Machine-learning estimates, not calculations

We ran ML-r2SCAN+rVV10 on P-3m1 MgBe2N2(0001) on P42/mmc PtS(110) and found that its work of separation is 0.88 J m-2.
When rhombohedral NaNO$_{3}$(10$\bar{1}$1) on trigonal AlPO$_{4}$(10$\bar{1}$0) is calculated with ML-r2SCAN+rVV10, the work of separation is 0.87 J m-2.
When cubic LaS(100) on cubic MgAl$_{2}$O$_{4}$(100) is calculated with ML-r2SCAN+rVV10 (remark: this method failed a lab check: work of separation), the work of separation is 2.05 J m-2.
When monoclinic HfSe$_{3}$(10$\bar{1}$) on hexagonal GaN(11$\bar{2}$0) is calculated with ML-r2SCAN+rVV10, the work of separation is 0.41 J m-2.